Machine-learning estimates, not calculations

{"formula": "CsCl(110)/Co3O4(110) interface", "xc": "estimated r2SCAN+rVV10", "work of separation (WoS) [J/m²]": 0.82}